Approximate values from a learned model.

ML-r2SCAN+rVV10 with HSE06 band edges run on F-43m BN(110) on Pna21 MgGeN2(010) finished: valence offset (film less substrate) = -0.02 eV
ML-r²SCAN run on LiHf2BO2 (P-3m1, #164) finished: shear modulus = 93 GPa
ML-r²SCAN run on Ac2AsRhO8 (Aem2, #39), evaluated at temperature T = 300 K finished: isotopically pure lattice thermal conductivity = 5.2 W/(m K)
ML-HSE06+SOC run on interface of ZnS0.375Se0.1875Te0.4375 with In0.0625Al0.0625Ga0.875As on a (001) InP substrate (remark: this method failed a lab check) finished: hole barrier from the first layer into the second = -0.55 eV
ML-r2SCAN+U run on Ba2FeSi2O7 (P-421m) finished: bulk modulus = 91 GPa
ML-r2SCAN on a learned potential's paths run on Mo3In (Pm-3n, #223), Mo vacancy diffusion, path: the easiest finished: migration barrier = 1.63 eV
ML-r2SCAN+rVV10 with HSE06 band edges run on interface between Cu3Au(111) and Y2SiO5(001) finished: electron barrier = 3.54 eV
ML-r2SCAN with HSE06 band edges run on MoNi3 on Ga2AsSb(001) (remark: this method failed a lab check) finished: electron barrier = 0.16 eV